Crystal  Theory  Remark  Result
interface of In₀.₅Al₀.₄₃₇₅Ga₀.₀₆₂₅P with GaAs on a (001) GaP substrate  ML-HSE06 + SOC  this method failed a lab check  valence band offset (In₀.₅Al₀.₄₃₇₅Ga₀.₀₆₂₅P relative to GaAs) -0.8 eV
In0.1875Ga0.8125N/Al0.9375Ga0.0625N on GaN(0001)  ML-HSE06 + SOC  this method failed a lab check  valence band offset (In₀.₁₈₇₅Ga₀.₈₁₂₅N relative to Al₀.₉₃₇₅Ga₀.₀₆₂₅N) 0.7 eV
interface of In₀.₁₈₇₅Al₀.₁₈₇₅Ga₀.₆₂₅N with In₀.₁₂₅Al₀.₅₆₂₅Ga₀.₃₁₂₅N on a (0001) GaN substrate  ML-HSE06 + SOC  this method failed a lab check  valence band offset (In₀.₁₈₇₅Al₀.₁₈₇₅Ga₀.₆₂₅N relative to In₀.₁₂₅Al₀.₅₆₂₅Ga₀.₃₁₂₅N) 0.3 eV
interface of Al₀.₀₆₂₅Ga₀.₉₃₇₅As₀.₈₁₂₅Sb₀.₁₈₇₅ with Al₀.₆₂₅Ga₀.₃₇₅As₀.₅Sb₀.₅ on a (110) GaSb substrate  ML-HSE06 + SOC  this method failed a lab check  valence band offset (Al₀.₀₆₂₅Ga₀.₉₃₇₅As₀.₈₁₂₅Sb₀.₁₈₇₅ relative to Al₀.₆₂₅Ga₀.₃₇₅As₀.₅Sb₀.₅) 0.2 eV
interface of InAs with In₀.₁₂₅Ga₀.₈₇₅As₀.₆₈₇₅Sb₀.₃₁₂₅ on a (001) GaAs substrate  ML-HSE06 + SOC  this method failed a lab check  valence band offset (InAs relative to In₀.₁₂₅Ga₀.₈₇₅As₀.₆₈₇₅Sb₀.₃₁₂₅) -0.2 eV
Al0.875Ga0.125As/AlP on AlP(001)  ML-HSE06 + SOC  this method failed a lab check  valence band offset (Al₀.₈₇₅Ga₀.₁₂₅As relative to AlP) 0.8 eV
interface of ZnS with MgSSe (Se content 75%) on a (001) InP substrate  ML-HSE06 + SOC  this method failed a lab check  valence band offset (ZnS relative to MgS₀.₂₅Se₀.₇₅) 0.7 eV
interface of Al₀.₄₃₇₅Ga₀.₅₆₂₅As₀.₄₃₇₅Sb₀.₅₆₂₅ with In₀.₁₂₅Ga₀.₈₇₅As₀.₃₁₂₅Sb₀.₆₈₇₅ on a (001) GaAs substrate  ML-HSE06 + SOC  this method failed a lab check  valence band offset (Al₀.₄₃₇₅Ga₀.₅₆₂₅As₀.₄₃₇₅Sb₀.₅₆₂₅ relative to In₀.₁₂₅Ga₀.₈₇₅As₀.₃₁₂₅Sb₀.₆₈₇₅) -0.4 eV
interface of InAlAs (In content 56.25%) with Ge on a (001) InP substrate  ML-HSE06 + SOC  this method failed a lab check  valence band offset (In₀.₅₆₂₅Al₀.₄₃₇₅As relative to Ge) -0.9 eV
AlAs0.375Sb0.625/GaSb on AlSb(001)  ML-HSE06 + SOC  this method failed a lab check  valence band offset (AlAs₀.₃₇₅Sb₀.₆₂₅ relative to GaSb) -0.5 eV
interface of CdSe with AlGaSb (Al content 18.75%) on a (001) Zn₀.₂₅Cd₀.₇₅Se substrate  ML-HSE06 + SOC  this method failed a lab check  valence band offset (CdSe relative to Al₀.₁₈₇₅Ga₀.₈₁₂₅Sb) -1.4 eV
interface of In₀.₁₂₅Al₀.₈₇₅As₀.₁₂₅P₀.₈₇₅ with AlGaAs (Al content 68.75%) on a (001) GaAs substrate  ML-HSE06 + SOC  this method failed a lab check  valence band offset (In₀.₁₂₅Al₀.₈₇₅As₀.₁₂₅P₀.₈₇₅ relative to Al₀.₆₈₇₅Ga₀.₃₁₂₅As) -0.4 eV
interface of InGaAs (In content 56.25%) with InAlAs (In content 25%) on a (001) GaAs substrate  ML-HSE06 + SOC  this method failed a lab check  valence band offset (In₀.₅₆₂₅Ga₀.₄₃₇₅As relative to In₀.₂₅Al₀.₇₅As) 0.5 eV
interface of InAlP (In content 56.25%) with GaAsP (P content 12.5%) on a (001) GaAs substrate  ML-HSE06 + SOC  this method failed a lab check  valence band offset (In₀.₅₆₂₅Al₀.₄₃₇₅P relative to GaAs₀.₈₇₅P₀.₁₂₅) -0.7 eV
Zn0.375Cd0.625Se/Zn0.4375Cd0.1875Mg0.375Se on GaSb(001)  ML-HSE06 + SOC  this method failed a lab check  valence band offset (Zn₀.₃₇₅Cd₀.₆₂₅Se relative to Zn₀.₄₃₇₅Cd₀.₁₈₇₅Mg₀.₃₇₅Se) 0.2 eV
Si0.65625Ge0.34375/ZnS0.125Se0.625Te0.25 on Si(001)  ML-HSE06 + SOC  this method failed a lab check  valence band offset (Si₀.₆₅₆₂₅Ge₀.₃₄₃₇₅ relative to ZnS₀.₁₂₅Se₀.₆₂₅Te₀.₂₅) 0.4 eV
interface of InP with InAlAs (In content 25%) on a (001) Al₀.₁₈₇₅Ga₀.₈₁₂₅Sb substrate  ML-HSE06 + SOC  this method failed a lab check  valence band offset (InP relative to In₀.₂₅Al₀.₇₅As) -0.1 eV
interface of InGaAs (In content 31.25%) with Al₀.₆₂₅Ga₀.₃₇₅As₀.₃₇₅Sb₀.₆₂₅ on a (001) InP substrate  ML-HSE06 + SOC  this method failed a lab check  valence band offset (In₀.₃₁₂₅Ga₀.₆₈₇₅As relative to Al₀.₆₂₅Ga₀.₃₇₅As₀.₃₇₅Sb₀.₆₂₅) -0.2 eV
In0.25Ga0.75P/In0.125Ga0.875P on GaAs(001)  ML-HSE06 + SOC  this method failed a lab check  valence band offset (In₀.₂₅Ga₀.₇₅P relative to In₀.₁₂₅Ga₀.₈₇₅P) -0.1 eV
interface of In₀.₅Al₀.₁₈₇₅Ga₀.₃₁₂₅As with AlAs on a (001) GaAs₀.₁₂₅P₀.₈₇₅ substrate  ML-HSE06 + SOC  this method failed a lab check  valence band offset (In₀.₅Al₀.₁₈₇₅Ga₀.₃₁₂₅As relative to AlAs) 0.7 eV
AlAs0.1875P0.8125/AlAs on GaAs(001)  ML-HSE06 + SOC  this method failed a lab check  valence band offset (AlAs₀.₁₈₇₅P₀.₈₁₂₅ relative to AlAs) -0.3 eV
interface of HgCdS (Hg content 6.25%) with Al₀.₁₂₅Ga₀.₈₇₅As₀.₁₈₇₅Sb₀.₈₁₂₅ on a (001) CdS₀.₈₁₂₅Te₀.₁₈₇₅ substrate  ML-HSE06 + SOC  this method failed a lab check  valence band offset (Hg₀.₀₆₂₅Cd₀.₉₃₇₅S relative to Al₀.₁₂₅Ga₀.₈₇₅As₀.₁₈₇₅Sb₀.₈₁₂₅) -1.8 eV
interface of In₀.₅Ga₀.₅As₀.₇₅Sb₀.₂₅ with InAlAs (In content 12.5%) on a (001) GaAs substrate  ML-HSE06 + SOC  this method failed a lab check  valence band offset (In₀.₅Ga₀.₅As₀.₇₅Sb₀.₂₅ relative to In₀.₁₂₅Al₀.₈₇₅As) 1.0 eV
interface of MgZnO (Mg content 25%) with MgZnO (Mg content 37.5%) on a (0001) Cd₀.₀₆₂₅Zn₀.₉₃₇₅O substrate  ML-HSE06 + SOC  this method failed a lab check  valence band offset (Mg₀.₂₅Zn₀.₇₅O relative to Mg₀.₃₇₅Zn₀.₆₂₅O) 0.1 eV
In0.25Al0.6875Ga0.0625As/AlAs0.5625P0.4375 on GaAs(001)  ML-HSE06 + SOC  this method failed a lab check  valence band offset (In₀.₂₅Al₀.₆₈₇₅Ga₀.₀₆₂₅As relative to AlAs₀.₅₆₂₅P₀.₄₃₇₅) 0.4 eV
interface of Al₀.₁₂₅Ga₀.₈₇₅As₀.₆₂₅Sb₀.₃₇₅ with AlGaSb (Al content 6.25%) on a (001) InAs₀.₈₇₅P₀.₁₂₅ substrate  ML-HSE06 + SOC  this method failed a lab check  valence band offset (Al₀.₁₂₅Ga₀.₈₇₅As₀.₆₂₅Sb₀.₃₇₅ relative to Al₀.₀₆₂₅Ga₀.₉₃₇₅Sb) -0.2 eV
In0.25Ga0.75As0.25Sb0.75/InP on GaSb(001)  ML-HSE06 + SOC  this method failed a lab check  valence band offset (In₀.₂₅Ga₀.₇₅As₀.₂₅Sb₀.₇₅ relative to InP) 0.7 eV
interface of ZnSeTe (Te content 31.25%) with In₀.₀₆₂₅Al₀.₃₁₂₅Ga₀.₆₂₅As on a (110) Ge substrate  ML-HSE06 + SOC  this method failed a lab check  valence band offset (ZnSe₀.₆₈₇₅Te₀.₃₁₂₅ relative to In₀.₀₆₂₅Al₀.₃₁₂₅Ga₀.₆₂₅As) -0.3 eV
interface of GaAsSb (Sb content 62.5%) with AlGaAs (Al content 31.25%) on a (001) InP substrate  ML-HSE06 + SOC  this method failed a lab check  valence band offset (GaAs₀.₃₇₅Sb₀.₆₂₅ relative to Al₀.₃₁₂₅Ga₀.₆₈₇₅As) 0.5 eV
interface of In₀.₆₈₇₅Ga₀.₃₁₂₅As₀.₅₆₂₅P₀.₄₃₇₅ with AlAsSb (Sb content 43.75%) on a (001) In₀.₆₂₅Al₀.₃₇₅As substrate  ML-HSE06 + SOC  this method failed a lab check  valence band offset (In₀.₆₈₇₅Ga₀.₃₁₂₅As₀.₅₆₂₅P₀.₄₃₇₅ relative to AlAs₀.₅₆₂₅Sb₀.₄₃₇₅) -0.1 eV
interface of AlGaN (Al content 12.5%) with CdZnO (Cd content 18.75%) on a (101̄0) Al₀.₃₇₅Ga₀.₆₂₅N substrate  ML-HSE06 + SOC  this method failed a lab check  valence band offset (Al₀.₁₂₅Ga₀.₈₇₅N relative to Cd₀.₁₈₇₅Zn₀.₈₁₂₅O) -0.3 eV
interface of InAsSb (Sb content 12.5%) with In₀.₇₅Al₀.₂₅As₀.₇₅Sb₀.₂₅ on a (001) InAs substrate  ML-HSE06 + SOC  this method failed a lab check  valence band offset (InAs₀.₈₇₅Sb₀.₁₂₅ relative to In₀.₇₅Al₀.₂₅As₀.₇₅Sb₀.₂₅) 0.0 eV